{"formula": "Ge0.96875Si0.03125–Ge0.3125Si0.6875 heterointerface, (001) orientation, at the in-plane lattice constant of Si", "xc": "ML-HSE06+SOC", "remark": "this method failed a lab check", "valence band offset of the first layer with respect to the second layer [eV]": 0.69}
{"formula": "Si0.5Ge0.4375Sn0.0625–Ge0.15625Si0.84375 heterointerface, (001) orientation, at the in-plane lattice constant of Ge", "xc": "ML-HSE06+SOC", "remark": "this method failed a lab check", "valence band offset of the first layer with respect to the second layer [eV]": 0.17}
{"formula": "Zn0.5Cd0.0625Mg0.4375S0.25Se0.75–Zn0.0625Cd0.375Mg0.5625S heterointerface, (110) orientation, at the in-plane lattice constant of ZnSe", "xc": "ML-HSE06+SOC", "remark": "this method failed a lab check", "valence band offset of the first layer with respect to the second layer [eV]": 0.65}
{"formula": "In0.125Al0.875As0.9375Sb0.0625/In0.625Ga0.375As on InP(001)", "xc": "ML-HSE06+SOC", "remark": "this method failed a lab check", "valence band offset of the first layer with respect to the second layer [eV]": -0.30}
{"formula": "In0.1875Al0.125Ga0.6875As–Ga0.75In0.25As heterointerface, (001) orientation, at the in-plane lattice constant of GaAs", "xc": "ML-HSE06+SOC", "remark": "this method failed a lab check", "valence band offset of the first layer with respect to the second layer [eV]": -0.10}
{"formula": "GaAs/In0.5Al0.5As0.6875Sb0.3125 on GaAs(001)", "xc": "ML-HSE06+SOC", "remark": "this method failed a lab check", "valence band offset of the first layer with respect to the second layer [eV]": -0.42}
{"formula": "AlSb0.125As0.875–InP heterointerface, (001) orientation, at the in-plane lattice constant of In0.5Al0.5As", "xc": "ML-HSE06+SOC", "remark": "this method failed a lab check", "valence band offset of the first layer with respect to the second layer [eV]": 0.21}
{"formula": "Ge0.875Sn0.125/Al0.125Ga0.875As on GaAs(001)", "xc": "ML-HSE06+SOC", "remark": "this method failed a lab check", "valence band offset of the first layer with respect to the second layer [eV]": 0.91}
{"formula": "GaAs–Al0.75In0.25P heterointerface, (001) orientation, at the in-plane lattice constant of In0.3125Al0.6875P", "xc": "ML-HSE06+SOC", "remark": "this method failed a lab check", "valence band offset of the first layer with respect to the second layer [eV]": 0.95}
{"formula": "In0.0625Ga0.9375As0.625Sb0.375–In0.875Al0.125As0.6875P0.3125 heterointerface, (110) orientation, at the in-plane lattice constant of Ge0.90625Sn0.09375", "xc": "ML-HSE06+SOC", "remark": "this method failed a lab check", "valence band offset of the first layer with respect to the second layer [eV]": 0.44}
{"formula": "CdSe–GaSb0.25P0.75 heterointerface, (110) orientation, at the in-plane lattice constant of InP", "xc": "ML-HSE06+SOC", "remark": "this method failed a lab check", "valence band offset of the first layer with respect to the second layer [eV]": -0.87}
{"formula": "In0.5Ga0.5Sb/In0.4375Al0.5625As0.1875Sb0.8125 on In0.125Al0.875Sb(001)", "xc": "ML-HSE06+SOC", "remark": "this method failed a lab check", "valence band offset of the first layer with respect to the second layer [eV]": 0.39}
{"formula": "Al0.5625Ga0.4375As0.9375P0.0625–Ge0.0625Si0.9375 heterointerface, (001) orientation, at the in-plane lattice constant of GaAs", "xc": "ML-HSE06+SOC", "remark": "this method failed a lab check", "valence band offset of the first layer with respect to the second layer [eV]": -0.27}
{"formula": "Ge–AlP0.5As0.5 heterointerface, (110) orientation, at the in-plane lattice constant of GaAs", "xc": "ML-HSE06+SOC", "remark": "this method failed a lab check", "valence band offset of the first layer with respect to the second layer [eV]": 1.43}
{"formula": "ZnTe0.5S0.5–Ge0.28125Si0.71875 heterointerface, (001) orientation, at the in-plane lattice constant of InP", "xc": "ML-HSE06+SOC", "remark": "this method failed a lab check", "valence band offset of the first layer with respect to the second layer [eV]": -0.64}
{"formula": "Ge0.125Si0.875–Si heterointerface, (001) orientation, at the in-plane lattice constant of Si0.5Ge0.5", "xc": "ML-HSE06+SOC", "remark": "this method failed a lab check", "valence band offset of the first layer with respect to the second layer [eV]": 0.06}
{"formula": "InAs–AlSb0.375As0.625 heterointerface, (110) orientation, at the in-plane lattice constant of In0.75Ga0.25As", "xc": "ML-HSE06+SOC", "remark": "this method failed a lab check", "valence band offset of the first layer with respect to the second layer [eV]": 0.14}
{"formula": "In0.1875Al0.625Ga0.1875Sb–In0.3125Al0.6875As0.9375P0.0625 heterointerface, (001) orientation, at the in-plane lattice constant of InAs", "xc": "ML-HSE06+SOC", "remark": "this method failed a lab check", "valence band offset of the first layer with respect to the second layer [eV]": 0.59}
{"formula": "InP/GaAs0.125P0.875 on InP(001)", "xc": "ML-HSE06+SOC", "remark": "this method failed a lab check", "valence band offset of the first layer with respect to the second layer [eV]": -0.42}
{"formula": "In0.5Al0.1875Ga0.3125As–InP heterointerface, (110) orientation, at the in-plane lattice constant of GaSb", "xc": "ML-HSE06+SOC", "remark": "this method failed a lab check", "valence band offset of the first layer with respect to the second layer [eV]": 0.31}
{"formula": "InSb/In0.375Ga0.625As0.25Sb0.75 on GaSb(001)", "xc": "ML-HSE06+SOC", "remark": "this method failed a lab check", "valence band offset of the first layer with respect to the second layer [eV]": 0.37}
{"formula": "In0.125Al0.375Ga0.5As–InAs heterointerface, (001) orientation, at the in-plane lattice constant of InAs0.375P0.625", "xc": "ML-HSE06+SOC", "remark": "this method failed a lab check", "valence band offset of the first layer with respect to the second layer [eV]": -0.08}
{"formula": "GaSb0.8125As0.1875–In0.625Al0.375As0.9375P0.0625 heterointerface, (001) orientation, at the in-plane lattice constant of GaSb", "xc": "ML-HSE06+SOC", "remark": "this method failed a lab check", "valence band offset of the first layer with respect to the second layer [eV]": 0.62}
{"formula": "In0.25Ga0.75Sb/AlAs0.3125Sb0.6875 on InAs(110)", "xc": "ML-HSE06+SOC", "remark": "this method failed a lab check", "valence band offset of the first layer with respect to the second layer [eV]": 0.70}
{"formula": "In0.25Al0.625Ga0.125As–Ga0.875In0.125P heterointerface, (001) orientation, at the in-plane lattice constant of GaAs", "xc": "ML-HSE06+SOC", "remark": "this method failed a lab check", "valence band offset of the first layer with respect to the second layer [eV]": 0.08}
{"formula": "Ga0.0625Al0.9375P–Al0.5625Ga0.4375As0.6875P0.3125 heterointerface, (001) orientation, at the in-plane lattice constant of GaAs", "xc": "ML-HSE06+SOC", "remark": "this method failed a lab check", "valence band offset of the first layer with respect to the second layer [eV]": -0.46}
{"formula": "In0.125Ga0.875As0.625Sb0.375–AlSb0.125As0.875 heterointerface, (001) orientation, at the in-plane lattice constant of InP", "xc": "ML-HSE06+SOC", "remark": "this method failed a lab check", "valence band offset of the first layer with respect to the second layer [eV]": 0.62}
{"formula": "In0.5Ga0.5As0.25P0.75–AlP0.375As0.625 heterointerface, (001) orientation, at the in-plane lattice constant of AlAs", "xc": "ML-HSE06+SOC", "remark": "this method failed a lab check", "valence band offset of the first layer with respect to the second layer [eV]": 0.37}
{"formula": "GaSb0.375As0.625–In0.375Al0.25Ga0.375As heterointerface, (001) orientation, at the in-plane lattice constant of InP", "xc": "ML-HSE06+SOC", "remark": "this method failed a lab check", "valence band offset of the first layer with respect to the second layer [eV]": 0.45}
{"formula": "In0.6875Al0.3125As0.3125Sb0.6875–In0.25Al0.75As0.75Sb0.25 heterointerface, (001) orientation, at the in-plane lattice constant of GaSb", "xc": "ML-HSE06+SOC", "remark": "this method failed a lab check", "valence band offset of the first layer with respect to the second layer [eV]": 0.42}
{"formula": "Ga0.5Al0.5As–Ga0.75Al0.25P heterointerface, (110) orientation, at the in-plane lattice constant of GaAs", "xc": "ML-HSE06+SOC", "remark": "this method failed a lab check", "valence band offset of the first layer with respect to the second layer [eV]": 0.19}
{"formula": "GaAs/Zn0.8125Mg0.1875S0.1875Se0.8125 on InP(001)", "xc": "ML-HSE06+SOC", "remark": "this method failed a lab check", "valence band offset of the first layer with respect to the second layer [eV]": 1.10}